Surrogate-model predictions

rutile GeO2 (P42/mnm), C on O's site next to Si on Ge's site
functional: ML-HSE
remark: shallow levels aren't counted
(2+/0) level relative to the valence band maximum: 1.93 eV

4H-silicon carbide, Sc(Si)–Ti(C) pair
functional: ML-estimated HSE
remark: shallow levels aren't counted
(+/0) level relative to the valence band maximum: 1.07 eV

zinc-blende gallium phosphide (No. 216), Be(Ga)–W(Ga) pair
functional: estimated HSE
remark: shallow levels aren't counted
(+/0) level relative to the valence band maximum: 0.87 eV

α-Al2O3 (R-3c), Li on Al's site next to Si on Al's site
functional: estimated HSE
remark: shallow levels aren't counted
(0/-) level relative to the valence band maximum: 1.12 eV

wurtzite aluminum nitride, complex formed by a germanium-for-aluminum substitution and a vanadium interstitial
functional: ML-estimated HSE
remark: shallow levels aren't counted
(-/2-) level relative to the valence band maximum: 5.54 eV

HfZrO4 (Pc), Fe on Hf's site next to N on O's site, an ordered alloy
functional: estimated HSE
remark: shallow levels aren't counted
(3-/4-) level relative to the valence band maximum: 5.47 eV

zinc-blende gallium arsenide, complex formed by a chromium interstitial and a vanadium interstitial
functional: ML-predicted HSE
remark: shallow levels aren't counted
(+/0) level relative to the valence band maximum: 1.14 eV

cubic scandium oxide (No. 206), complex formed by a niobium-for-scandium substitution and a vanadium interstitial
functional: estimated HSE
remark: shallow levels aren't counted
(0/-) level relative to the valence band maximum: 5.07 eV

2H-MoS2 (P63/mmc), vacancy of Mo next to interstitial K
functional: ML-estimated HSE
remark: shallow levels aren't counted
(-/2-) level relative to the valence band maximum: 0.91 eV

A-type lanthanum oxide, F(O)–Nb(La) pair
functional: surrogate HSE
remark: shallow levels aren't counted
(2+/+) level relative to the valence band maximum: 3.79 eV

h-BN (P63/mmc), interstitial Cr next to interstitial O
functional: surrogate HSE
remark: shallow levels aren't counted
(+/0) level relative to the valence band maximum: 2.44 eV

monoclinic ZrO2 (P21/c), Cl on O's site next to W on Zr's site
functional: ML-estimated HSE
remark: shallow levels aren't counted
(3+/2+) level relative to the valence band maximum: 2.72 eV

monoclinic HfO2 (P21/c), Te on O's site next to interstitial Cr
functional: ML-HSE
remark: shallow levels aren't counted
(5+/3+) level relative to the valence band maximum: 1.34 eV

β-silicon nitride, Sr(Si)–N(i) pair
functional: ML-HSE
remark: shallow levels aren't counted
(3+/2+) level relative to the valence band maximum: 0.23 eV

monoclinic gallium oxide, C(O)–P(Ga) pair
functional: ML-estimated HSE
remark: shallow levels aren't counted
(6+/2+) level relative to the valence band maximum: 1.75 eV

InGaZnO4 (IGZO) (No. 10), Ta(Ga)–V(O) pair, an ordered alloy
functional: estimated HSE
remark: shallow levels aren't counted
(4+/2+) level relative to the valence band maximum: 1.99 eV